Machine-learning estimates, not calculations

compound	method	remark	work of separation [J/m²]
Ac(110) [Fm-3m] on top of SrTiO3(110) [Pm-3m]	ML-r2SCAN+rVV10	this method failed a lab check: work of separation	1.8
YSi2(001) [I4_1/amd] on top of Ca3PN(110) [Pm-3m]	ML-r2SCAN+rVV10	this method failed a lab check: work of separation	1
PdAs2(111) [Pa-3] on top of UO2F2(0001) [R-3m]	ML-r2SCAN+rVV10	this method failed a lab check: work of separation	0.66
LaCuO3(01-12) [R-3c] on top of TiAl3(001) [I4/mmm]	ML-r2SCAN+rVV10	-	6.99
AgCl(110) [Fm-3m] on top of PbTiO3(100) [P4mm]	ML-r2SCAN+rVV10	-	0.9
Ni3B(010) [Pnma] on top of CrB(111) [Cmcm]	ML-r2SCAN+rVV10	-	5.1
Nb3Sn(100) [Pm-3n] on top of Pd4S(001) [P-42_1c]	ML-r2SCAN+rVV10	-	4.85
Pm-3m VRh3(100) on Cmcm ZrSi2(010)	ML-r2SCAN+rVV10	-	5.91
Si(100) [Fd-3m] on top of NdRhO3(100) [Pnma]	ML-r2SCAN+rVV10	-	3.05
In(001) [I4/mmm] on top of BaTiO3(11-20) [R3m]	ML-r2SCAN+rVV10	this method failed a lab check: work of separation	0.68
ScSi(010) [Cmcm] on top of V3B4(112) [Immm]	ML-r2SCAN+rVV10	-	2.95
Im-3m W(100) on C2/m Pt3Si(10-1)	ML-r2SCAN+rVV10	-	5.18
PdTe2(0001) [P-3m1] on top of Rb2PtCl6(111) [Fm-3m]	ML-r2SCAN+rVV10	this method failed a lab check: work of separation	0.29
ZrAl3(001) [I4/mmm] on top of TmIn3(100) [Pm-3m]	ML-r2SCAN+rVV10	-	2.17
Zr(0001) [P6_3/mmc] on top of GaF3(0001) [R-3c]	ML-r2SCAN+rVV10	this method failed a lab check: work of separation	3.03
HoTl(100) [Pm-3m] on top of ScSe(100) [Fm-3m]	ML-r2SCAN+rVV10	-	1.74